Read every value below as a machine-learned estimate of what the stated method would give, not as a calculation or measurement. Some random noise has been added.

Next is the BeN2V cluster in diamond cubic Si, where ML-predicted HSE06 hybrid DFT puts the full dissociation energy (cost of separating the cluster into a vacancy and individual dopants, all neutral) at 6.48 eV.
The ML-predicted HSE06 hybrid DFT prediction for the binding energy (positive if they attract) (between neutral defects) of a vacancy–B defect pair (v_In–Bᵢ) in ZB InP is 4.4 eV.
Checked the ML-predicted HSE06 hybrid DFT Eb for neutral defects (energy cost of separating the pair) for interstitial Hf next to interstitial Pt in zinc-blende SiGe (F-43m, an ordered alloy) and got 1.2 eV.
The short answer is that the ML-predicted r2SCAN meta-GGA dopant segregation energy (positive if the dopant prefers the semiconductor interior to every interface site) for Al occupying one Si site at the interface between ZrC and Si(110) (remark: an idealized interface) is -0.8 eV.
Our ML-predicted HSE06 hybrid DFT estimate of the total vacancy-dopant binding energy for the AlTe3V complex in silicon (remark: all defects neutral) is 9.75 eV.
For a layer of Au(111) on a substrate of TaSi2(10-11) with N at a coverage of 0.60 ML sandwiched between them (remark: this method has passed no lab check, and failed one on pairs that react), the ML-predicted r2SCAN+rVV10 relaxed separation work is about 1.59 J m⁻².
With the ML-predicted r2SCAN meta-GGA functional, the best-site segregation energy (interface minus semiconductor interior) for the alpha-FeSi2/Ge(001) heterointerface hosting one P atom in place of a host Ge atom (remark: an idealized interface) works out to about -1.6 eV.
Within the ML-predicted HSE06 hybrid DFT approximation, the binding energy (positive if they attract) (between neutral defects) for a nearest-neighbor Pt_Ga–Tiᵢ pair in CuAu-type InGaAs₂ (alloy in an ordered configuration) takes the value 1.32 eV.
The ML-predicted HSE06 hybrid DFT data give the binding energy of the complex (neutral pair from neutral constituents, isolated defects minus complex) for a tellurium monovacancy complexed with strontium replacing cadmium in zinc blende CdTe as 0.47 eV.
Our ML-predicted r2SCAN meta-GGA estimate of the segregation energy (final minus initial energy as the dopant leaves the semiconductor interior for the best interface site) for an interstitial C atom where a-Nb0.9Ti0.1O2.45 meets SiGe(001) (remark: an idealized interface; a learned potential made the glass) is -2.5 eV.
What does ML-predicted r2SCAN+rVV10 give for the relaxed work of separation (impurity left on the energetically preferred surface) of an overlayer of TiN(001) on ε-TaN-structured TaN(10-11) with 7.2e14 Cl atoms per square centimetre at the buried interface (remark: this method has passed no lab check, and failed one on pairs that react)? 0.98 J m⁻².
With exchange and correlation described by ML-predicted HSE06 hybrid DFT, the binding energy (neutral pair from neutral constituents, energy released on pairing) for the Hfᵢ–Hᵢ center in tetragonal GeO₂ is about -0.4 eV.
The short answer is that the ML-predicted HSE06 hybrid DFT binding energy (positive if they attract) (between neutral defects) for the B-Co pair (B_Si–Co_i) in 4H-silicon carbide is about 3.1 eV.
For a system consisting of the vacancy-F pair (Vac<sub>In</sub>–F<sub>As</sub>) in CuAu-I ordered GaInAs<sub>2</sub> (an ordered alloy), the ML-predicted HSE06 hybrid DFT binding energy E<sub>b</sub> (> 0 is attractive) for neutral defects is about 1.8 eV.
Note on a vacancy of Si next to interstitial Ta in zinc-blende SiGe (F-43m, an ordered alloy): pairing energy (positive = bound) for neutral pair from neutral constituents with ML-predicted HSE06 hybrid DFT is about 2.7 eV.
The pair binding energy (> 0 is attractive) for neutral defects obtained with ML-predicted HSE06 hybrid DFT for Bi on S's site next to interstitial Pd in 2H-WS2 (P63/mmc) is 0.8 eV.
Applied to the Cu interstitial at the SiGe(110) face beneath a layer of TaN (rock salt) (remark: an idealized interface), ML-predicted r2SCAN meta-GGA gives the interfacial segregation energy as -1.5 eV.
The value we adopt for the ML-predicted HSE06 hybrid DFT association energy (neutral defects, energy released on pairing) of the F-Au pair (F(P)–Au(Ga)) in zincblende gallium phosphide is about 3.2 eV.
